# A fitted model's guesses for known or invented materials (not first-principles results)

## Ru(0001)/B-terminated CuAl2-structured Mo$_2$B(001) stack
ML-r2SCAN+rVV10 results
remark: this method failed a lab check
interfacial work of separation: 5.19 J m⁻²

## TiAl(101)/Si$_3$N$_4$(10$\bar{1}$0) (α-silicon nitride type) stack
ML-r2SCAN+rVV10 results
remark: this method failed a lab check
interfacial work of separation: 3.02 J m⁻²

## K(110) on LaOCl(001) (matlockite structure)
ML-r2SCAN+rVV10 results
remark: this method failed a lab check
interfacial work of separation: 0.20 J m⁻²

## Ru(0001) on Ga2O3(010) (β-gallia structure)
ML-r2SCAN+rVV10 results
remark: this method failed a lab check
interfacial work of separation: 2.42 J m⁻²

## Ag(111)/FeB-structured HfSi(210) stack
ML-r2SCAN+rVV10 results
remark: this method failed a lab check
interfacial work of separation: 2.15 J m⁻²

## Al3Sc(111) on Pt2Si(101) (ThH2 structure)
ML-r2SCAN+rVV10 results
remark: this method failed a lab check
interfacial work of separation: 2.98 J m⁻²

## Fe(110) on TiB(210) (FeB structure)
ML-r2SCAN+rVV10 results
remark: this method failed a lab check
interfacial work of separation: 4.45 J m⁻²

## Pt(111)/ζ-Fe2N-structured Mo$_2$C(110) stack
ML-r2SCAN+rVV10 results
remark: this method failed a lab check
interfacial work of separation: 4.53 J m⁻²

## Ru(0001)/ζ-Fe2N-structured V$_2$C(111) stack
ML-r2SCAN+rVV10 results
remark: this method failed a lab check
interfacial work of separation: 4.46 J m⁻²

## In(101)/rock salt-structured KCl(001) stack
ML-r2SCAN+rVV10 results
remark: this method failed a lab check
interfacial work of separation: 0.25 J m⁻²

## Ni(111)/molybdenum disilicide-structured MoSi$_2$(110) stack
ML-r2SCAN+rVV10 results
remark: this method failed a lab check
interfacial work of separation: 4.52 J m⁻²

## W(110) on TaN-ended Ta2N(−12−11) (ε-Fe2N structure)
ML-r2SCAN+rVV10 results
remark: this method failed a lab check
interfacial work of separation: 4.94 J m⁻²

## CoAl(110)/zircon-structured HfSiO$_4$(101) stack
ML-r2SCAN+rVV10 results
remark: this method failed a lab check
interfacial work of separation: 1.36 J m⁻²

## CuPd(110)/Al-terminated aluminium diboride-structured AlB$_2$(0001) stack
ML-r2SCAN+rVV10 results
remark: this method failed a lab check
interfacial work of separation: 3.66 J m⁻²

## NiAl(110)/Al$_2$O$_3$(100) (β-gallia type) stack
ML-r2SCAN+rVV10 results
remark: this method failed a lab check
interfacial work of separation: 0.45 J m⁻²

## Os(0001)/TiSi-terminated Mn5Si3-structured Ti$_5$Si$_3$(10$\bar{1}$1) stack
ML-r2SCAN+rVV10 results
remark: this method failed a lab check
interfacial work of separation: 4.60 J m⁻²

## Na(110)/Co2Si-structured Ni$_2$Si(210) stack
ML-r2SCAN+rVV10 results
remark: this method failed a lab check
interfacial work of separation: 1.54 J m⁻²

## Cr(110)/B-terminated CuAl2-structured Mo$_2$B(001) stack
ML-r2SCAN+rVV10 results
remark: this method failed a lab check
interfacial work of separation: 4.82 J m⁻²

## Ta(110)/rhombohedral perovskite-structured LaAlO$_3$(10$\bar{1}$0) stack
ML-r2SCAN+rVV10 results
remark: this method failed a lab check
interfacial work of separation: 1.84 J m⁻²

## Cr(110) on PdCoO2(01−12) (delafossite structure)
ML-r2SCAN+rVV10 results
remark: this method failed a lab check
interfacial work of separation: 3.45 J m⁻²

## Pb(001)/ZrO2-terminated cubic perovskite-structured BaZrO$_3$(001) stack
ML-r2SCAN+rVV10 results
remark: this method failed a lab check
interfacial work of separation: 0.50 J m⁻²

## V(110)/MnP-structured NiGe(111) stack
ML-r2SCAN+rVV10 results
remark: this method failed a lab check
interfacial work of separation: 4.00 J m⁻²

## Pt(111)/B-terminated aluminium diboride-structured TiB$_2$(0001) stack
ML-r2SCAN+rVV10 results
remark: this method failed a lab check
interfacial work of separation: 4.39 J m⁻²

## Cd(0001)/M′-fergusonite-structured YTaO$_4$(010) stack
ML-r2SCAN+rVV10 results
remark: this method failed a lab check
interfacial work of separation: 0.41 J m⁻²